Rough figures, taken from calculations and perturbed at random

formula & space group & system & theory & remark & result \\
\hline
α-Al2O3 & - & single N atom replacing O and the N-on-O substitution on neighbouring sites & approximate HSE06 & N_O–N_O(+4) may not be converged; the host may rearrange around N_O–N_O(+3); the host may rearrange around N_O–N_O(+4) & transition level above valence band (+4/+3) 0.59 eV \\
MgO & Fm-3m & S(O) diffusing via V(O), q = 0, rock-salt & approximate r2SCAN & - & energy barrier for diffusion (excluding formation) (in all three dimensions) 4.73 eV \\
bixbyite Y2O3 & - & Zr on Y's site next to Zr on Y's site & approximate HSE06 & - & binding energy (positive if they attract) (between neutral defects) 0.36 eV \\
zinc-blende AlAs & F-43m & V_As defect and substitutional Be on the Al site side by side & approximate HSE06 & - & reaction energy gain for Be_Al(-1) + v_As(+3) → Be_Al–v_As(+2) 1.69 eV \\
4H-SiC & - & one Ge atom in place of a host Si atom immediately neighbouring the Ge-on-Si substitution & approximate HSE06 & - & association energy for Ge_Si(0) + Ge_Si(0) → Ge_Si–Ge_Si(0) -0.04 eV \\
bixbyite In2O3 & Ia-3 & complex of an interstitial H atom and Hf at a site normally held by In at nearest-neighbour separation & approximate HSE06 & - & binding energy (positive if they attract) (between neutral defects) 0.08 eV \\
α-quartz SiO2 & - & substitutional C on the O site with a single Ga atom replacing Si as its nearest neighbour & approximate HSE06 & C_O–Ga_Si can rearrange into a lower defect & binding energy (positive if they attract) (C_O(+1) + Ga_Si(-1) → C_O–Ga_Si(0)) 2.96 eV \\
Hf0.5Zr0.5O2 in hafnia's polar orthorhombic form, with Hf and Zr in alternate (001) planes & - & single Sc atom replacing Hf adjacent to substitutional Ga on the Hf site & approximate HSE06 & - & complex binding energy for total charge -2 -0.03 eV \\